Machine-learning estimates (not simulated directly).

With ML-HSE06 + spin-orbit coupling, we obtain for an InGaAs (In content 18.75%)/Al0.5Ga0.5As0.75Sb0.25 heterostructure, pseudomorphic on GaAs(001) (remark: this method failed a lab check) an electron barrier from the first layer into the second of 0.50 eV.
With ML-HSE06 + spin-orbit coupling, we obtain for an InGaAs (In content 12.5%)/In0.125Al0.5625Ga0.3125As heterostructure, pseudomorphic on GaAs(001) (remark: this method failed a lab check) an electron barrier from the first layer into the second of 0.46 eV.
With ML-HSE06 + spin-orbit coupling, we obtain for an AlSb/In0.6875Al0.125Ga0.1875As heterostructure, pseudomorphic on In0.1875Ga0.8125Sb(001) (remark: this method failed a lab check) an electron barrier from the first layer into the second of -1.30 eV.
Calculations on an InGaAs (In content 87.5%)/Zn0.375Cd0.1875Mg0.4375Se heterostructure, pseudomorphic on GaP(001) with ML-HSE06 + spin-orbit coupling (remark: this method failed a lab check) yield an electron barrier from the first layer into the second of 0.57 eV.
With ML-HSE06 + spin-orbit coupling, we obtain for Zn0.3125Cd0.6875Se/Cd0.5625Mg0.4375S0.1875Se0.8125 on ZnTe(001) (remark: this method failed a lab check) an electron barrier from the first layer into the second of 0.35 eV.
Calculations on an AlAsP (P content 25%)/AlGaAs (Al content 43.75%) heterostructure, pseudomorphic on In0.5Al0.5As(001) with ML-HSE06 + spin-orbit coupling (remark: this method failed a lab check) yield an electron barrier from the first layer into the second of 0.20 eV.
Calculations on a GaSb/Hg0.625Mg0.375Se0.75Te0.25 heterostructure, pseudomorphic on GaSb(001) with ML-HSE06 + spin-orbit coupling (remark: this method failed a lab check) yield an electron barrier from the first layer into the second of -0.75 eV.
With ML-HSE06 + spin-orbit coupling, we obtain for an In0.25Al0.4375Ga0.3125Sb/In0.5Al0.5As0.875Sb0.125 heterostructure, pseudomorphic on AlSb(001) (remark: this method failed a lab check) an electron barrier from the first layer into the second of -0.67 eV.